Estimated by a model fitted to DFT

crystal & functional & remark & W$_{sep}$ [J/m2] \\
\hline
cubic Cu$_{3}$Au(100)/hexagonal Pm(0001) interface & estimated r²SCAN+rVV10 & - & 3 \\
film of Be(0001) on TiO$_{2}$(101) (anatase structure) & estimated r²SCAN+rVV10 & this method failed a lab check: a work of adhesion's change between two substrates & 0.9 \\
trigonal La$_{2}$O$_{3}$(0001)/cubic K$_{2}$PdCl$_{6}$(110) interface & estimated r²SCAN+rVV10 & - & 0.6 \\
orthorhombic BiTi$_{8}$O$_{7}$(010)/body-centered cubic Nb(100) interface & estimated r²SCAN+rVV10 & - & 2.5 \\
trigonal CaMg$_{2}$N$_{2}$(0001)/cubic SrS(100) interface & estimated r²SCAN+rVV10 & - & 0.6 \\
orthorhombic LaRh(010)/B2 NdCd(110) interface & estimated r²SCAN+rVV10 & - & 1.5 \\
Pm-3m Cu3Au(111) on Pm-3m TiRe(111) & estimated r²SCAN+rVV10 & - & 3.8 \\
CuAu(101) on RhSi(001) (FeSi structure) & estimated r²SCAN+rVV10 & this method has passed no lab check, and failed one on pairs that react & 2.5 \\